ML estimates for known or invented materials.

LaCoFe2 (No. 166) / ML-r2SCAN / predicted band gap: 0.00 eV
Ga6Ru2Se9O3 (No. 1) / ML-r2SCAN / formation energy: -0.83 eV per atom
Se14H26Br2O12Zn (P-1) / ML-r2SCAN+rVV10 / electron effective mass: 2.8 electron masses
Y2SiO2N2 (No. 160) / ML-HSE06 / predicted band gap: 3.74 eV
(2 0 1)-oriented TaMoS surface (No. 127) / ML-r2SCAN / work function: 4.14 eV
a-As0.15Sb0.65S0.2 / ML-r2SCAN with HSE06's shift (remark: a learned potential made the glass; this method failed a lab check) / predicted Tauc gap: 0.28 eV
TiTe/GaN(10-10) interface / ML-r2SCAN / interface energy: -0.81 J/m²
MnFe3In4O12 (No. 51) / ML-r2SCAN+U+rVV10 / bulk modulus: 193 GPa
Pd2B/c-BN(001) interface / ML-r2SCAN / interface energy: 4.14 J/m²
Cs2TiZnNi3O7 (No. 4), Ga-for-Ti substitution / ML-DD-RSH-CAM (remark: further charges may be stable) / transition level above valence band (0/-1): 2.06 eV
(1 0 1)-oriented Ag13Zn2 surface (No. 87) / ML-RPBE / work function: 4.04 eV
(1 3 1)-oriented VNbNi surface (No. 69) / ML-r2SCAN / surface energy: 2.60 J/m²
ErGa3/CdS(10-10) interface / ML-r2SCAN with HSE06 band edges (remark: this method failed a lab check; 4f levels left out) / electron barrier: -0.14 eV
(0 0 1)-oriented SrCaAg4P9 surface (No. 18) / an ML model of the study of adsorption in HSE06+D4 (starting from r2SCAN+rVV10's structures) / adsorption energy of CO by HSE06+D4: -0.62 eV
crystalline CrMn in contact with amorphous ZrO2 / ML-r2SCAN (remark: a learned potential made the glass) / unrelaxed work of separation: 3.24 J/m²
YSbS3 (R3m) / ML-r2SCAN / electronic permittivity by r2SCAN: 8.7